Estimates from a network trained on simulations for real and hypothetical materials (not simulated directly):

When Pt on P's site in LiTiO(PO4) (space group P-1) is calculated with ML-r2SCAN with HSE06 band edges (remark: further charges may be stable), the transition level above valence band (+1/0) is 1.98 eV.
When the a-HfO1.71N0.19/InP insulator-semiconductor interface is calculated with ML-r2SCAN with hybrid band edges (remark: a learned potential made the glass; this method failed a lab check), the electron barrier is 2.42 eV.
When the (110) surface of CaTa7Zn3SbO24 (space group C2/c) is calculated with ML-r²SCAN, the surface energy is 1.24 J/m².
We ran ML-r2SCAN+rVV10 with HSE06 band edges on Fd-3m C(111) on I4/mmm La2O2Te(103) and found that its valence offset (film less substrate) is -0.51 eV.
When Zr on In's site in InF3 (space group R-3c) is calculated with ML-HSE (remark: further charges may be stable), the transition level above valence band (+1/0) is 6.14 eV.
We ran ML-r2SCAN+rVV10 with HSE06 band edges on B2 YAg(111) on top of tetragonal CdAs2(100), lattice match 2 (remark: this method failed a lab check) and found that its electron barrier is 0.05 eV.
We ran ML-r²SCAN on Cr2FeNi5Pt6 (space group Cm) and found that its bulk modulus is 214 GPa.
We ran ML-r2SCAN+rVV10 with HSE06 band edges on Pd on In's site in In2Te3 (space group I41md) (remark: further charges may be stable) and found that its transition level above valence band (0/-1) is 0.55 eV.
We ran ML-r²SCAN on NPd16Zr6 (space group Im-3m, #229) and found that its bulk modulus is 185 GPa.
We ran ML-r2SCAN with HSE06's shift on amorphous Si44In4Te52 (remark: a learned potential made the glass; this method failed a lab check) and found that its predicted Tauc gap is 1.11 eV.
When (Be,Na)O_x-inserted amorphous SiO2/HfO2 (inserted cations: 50% Be, 50% Na) is calculated with ML-r²SCAN (remark: a learned potential made the glass; this method failed a lab check; the HfO2 is largely crystalline), the threshold shift is -0.869 V.
We ran ML-HSE06+SOC on an Al0.375Ga0.625Sb/AlAs0.625Sb0.375 heterostructure, (110) orientation, at the in-plane lattice constant of InAs (remark: this method failed a lab check) and found that its hole barrier from the first layer into the second is 0.53 eV.